formula & method & n-type barrier height [eV] \\
\hline
Nb(110)/ZnAl$_{2}$O$_{4}$(001) interface & ML-r2SCAN+rVV10 with HSE06 band edges & 1.9 \\